Calculated results with some random noise added

| Compound | Case | Method | Binding energy (positive if they attract) (Sn_Hf(0) + Cu_i(+1) → Sn_Hf–Cu_i(+1)) [eV] |
|---|---|---|---|
| monoclinic HfO2 | Sn on Hf's site next to interstitial Cu | approximate HSE06 | -0.16 |